Within ML-hybrid DFT (HSE06), Ag2CdTiS4 in I-4 is found to have a predicted E_gap of 2.1 eV.

Within ML-r²SCAN+rVV10, a hexagonal GaS(0001)/rhombohedral BaSnF₆(101̄0) stack (remark: this method failed a lab check) is found to have a work of separation (WoS) of 0.2 J/m².

Within ML-hybrid DFT (HSE06), Ta₅H₇Cl₃O in #14 is found to have a predicted E_gap of 0.1 eV.

Within ML-r²SCAN with hybrid band edges, amorphous Hf0.8Nb0.2O1.6 on 4H-SiC (remark: a learned potential made the glass; this method failed a lab check) is found to have a CBO (insulator relative to the semiconductor) of 0.2 eV.